# Approximate values from a learned model for possibly hypothetical materials (not simulated directly)

ML-r²SCAN+rVV10 run on amorphous Nb89B7N4 at 2.769 g/cm³ (remark: a learned potential made the glass) finished: E-modulus = 173 GPa